At the ML-r2SCAN meta-GGA level, Yb4OF6 (P4_2/nmc) shows a product of resistivity and electron mean free path along the least favourable axis of 129 ×10⁻¹⁶ Ω m².
According to ML-r2SCAN meta-GGA, SrAg2SiTe2S2 (C2) has a max. thickness-shear k² of 12.6 %.